These calculated values have been blurred a little, so none is exact

SiGe, ordered as zinc blende (the real alloy is random), substitutional P on the Si site in the first coordination shell of substitutional P on the Si site | approximate HSE06 (remark: P_Si–P_Si can rearrange into a lower defect; P_Si(+1) can rearrange into a lower defect) | E_B (neutral): -0.12 eV